1. CsHgAlSe3 in C2/c, bromine-on-selenium substitution (Br_Se): ML-DD-RSH-CAM (remark: further charges may be stable) (+/0) level relative to the valence band maximum 2.5 eV
2. TbMg2Nb2B3O13 in P1, neutral O vacancy, O-rich: ML-r2SCAN defect formation enthalpy ΔH_f 6.0 eV
3. HfSiS/GaS monolayer: ML-r2SCAN+rVV10 with HSE06 band edges (remark: this method failed a lab check) n-type Schottky barrier 1.2 eV
4. Yb2CuB4O10 in P21/c, at 300 K: ML-r2SCAN monoisotopic lattice thermal conductivity 6 W/m·K